Values estimated by a neural network for materials that may not exist:

EuInO6Te [No. 163], at 300 K; ML-r2SCAN+U; CV 2.35 MJ/(m³ K)
Zr2Mn2Se3S3 [Cc], at 300 K; ML-r2SCAN+rVV10; CV 1.76 MJ/(m³ K)
Mg2ScSbO6 [R3], at 300 K; ML-r²SCAN; CV 2.80 MJ/(m³ K)
AgO6SnTi [No. 15], at 300 K; ML-r²SCAN; CV 2.66 MJ/(m³ K)
Ag2ZnBr4 [Pnma], at 300 K; ML-r2SCAN+rVV10; CV 1.49 MJ/(m³ K)
MnP2Se6 [No. 43], at 300 K; ML-r²SCAN; CV 1.41 MJ/(m³ K)
Li2Mg7O44Sb14Sn7 [No. 2], at 300 K; ML-r²SCAN; CV 2.32 MJ/(m³ K)
SrCdF4 [P1], at 300 K; ML-r²SCAN; CV 2.60 MJ/(m³ K)